Surrogate-model predictions

With ML-r2SCAN+rVV10, we obtain for the orthorhombic Ru5Si3 (100)/orthorhombic YCuS2 (100) interface (remark: this method failed a lab check: work of separation) an ideal work of separation (W_sep) of 1.83 J m⁻².
Calculations on the trigonal Ta2C (0001)/cubic LaMg2 (111) interface with ML-r2SCAN+rVV10 yield an ideal work of separation (W_sep) of 3.22 J m⁻².
Calculations on the hexagonal Y5Ge3 (10-10)/cubic HoTe (100) interface with ML-r2SCAN+rVV10 yield an ideal work of separation (W_sep) of 1.55 J m⁻².
With ML-r2SCAN+rVV10, we obtain for the tetragonal ZnGeAs2 (110)/tetragonal Si3Ge (112) [diamond structure (110)] interface an ideal work of separation (W_sep) of 2.45 J m⁻².
Calculations on the tetragonal TiSb2 (110)/3C-Ag (100) interface with ML-r2SCAN+rVV10 yield an ideal work of separation (W_sep) of 1.71 J m⁻².
With ML-r2SCAN+rVV10, we obtain for the cubic antiperovskite K3OI (100)/trigonal MgO2H2 (0001) interface an ideal work of separation (W_sep) of 0.79 J m⁻².
With ML-r2SCAN+rVV10, we obtain for the rock-salt NbN (100)/pyrite CuS2 (100) interface an ideal work of separation (W_sep) of 1.77 J m⁻².
Calculations on the rhombohedral RhF3 (01-12)/monoclinic Nb2O5 (100) interface with ML-r2SCAN+rVV10 yield an ideal work of separation (W_sep) of 1.39 J m⁻².
With ML-r2SCAN+rVV10, we obtain for Au (001)/LaScO3 (100) (orthorhombic perovskite type) (remark: this method failed a lab check: a work of adhesion's change between two substrates) a separation work of 1.07 J m⁻².
Calculations on the rhombohedral BaSiF6 (11-20)/tetragonal PbClF (001) interface with ML-r2SCAN+rVV10 yield an ideal work of separation (W_sep) of 0.23 J m⁻².
With ML-r2SCAN+rVV10, we obtain for V (110)/V2C (110) (ζ-Fe2N type) (remark: this method has passed no lab check, and failed one on pairs that react) a separation work of 4.95 J m⁻².
With ML-r2SCAN+rVV10, we obtain for RuAl (110)/LaPO4 (001) (monazite type) (remark: this method failed a lab check: a work of adhesion's change between two substrates) a separation work of 0.92 J m⁻².